{"formula": "interface between copper (111) and B-terminated molybdenum diboride (0001)", "xc": "ML-r²SCAN+rVV10", "remark": "this method failed a lab check", "reversible work per unit area to separate the interface into two free surfaces [J/m2]": 3.3}
{"formula": "(103)-oriented tetragonal Pt7Cu7Al15Zr5 surface", "sg": "I4/mmm", "xc": "ML-r²SCAN", "work function φ [eV]": 4.2}
{"formula": "K3Cu2Cl9", "sg": "C2/c", "xc": "ML-r²SCAN", "conduction-band effective mass [m_0]": 2.0}
{"formula": "film of Pb3Cr on hafnium oxide", "xc": "ML-r²SCAN", "remark": "a learned potential made the glass; this method failed a lab check", "metal gate effective work function [eV]": 4.1}
{"formula": "single-layer bismuth oxybromide supported on copper (110)", "xc": "ML-r²SCAN+rVV10", "rigid work of separation [J/m2]": 0.5}
{"formula": "Nb on c-BN(001)", "xc": "ML-r²SCAN", "interface energy [J/m2]": 3.1}
{"formula": "U2Al3Si", "sg": "R-3m", "case": "(0001) surface", "xc": "ML-r²SCAN", "meta-GGA (r2SCAN) adsorption energy for *F [eV]": -2.1}
{"formula": "rhombohedral Al2Cr5C3", "sg": "R-3m", "xc": "ML-r²SCAN", "estimated bandgap [eV]": 0.0}